A fitted model's guesses for materials that may not exist (not calculations):

| Formula | Functional | Remark | φ$_{Bn}$ [eV] |
|---|---|---|---|
| AuAl2 on Si(110), with segregated Zn | ML-r2SCAN with HSE06 band edges | this method failed a lab check | 0.6 |
| Hf$_{3}$Rh$_{5}$ contact to InGaP$_{2}$(110) | ML-r2SCAN with HSE06 band edges | this method failed a lab check | 0.8 |
| HfOs contact to AlN(0001) | ML-r2SCAN with HSE06 band edges | this method failed a lab check | 2.4 |
| YGa2 on Si(001), with segregated Ca | ML-r2SCAN with HSE06 band edges | this method failed a lab check | 0.2 |
| HfPt3 on ZnS(110) | ML-r2SCAN with HSE06 band edges | this method failed a lab check | 1.5 |
| Pd$_{2}$Ga contact to AlGaN$_{2}$(000$\bar{1}$) | ML-r2SCAN with HSE06 band edges | this method failed a lab check | 3.0 |
| WIr contact to ZnO(0001) | ML-r2SCAN with HSE06 band edges | this method failed a lab check | -0.2 |
| ZrB$_{12}$ contact to GaSb(110) | ML-r2SCAN with HSE06 band edges | this method failed a lab check | 0.2 |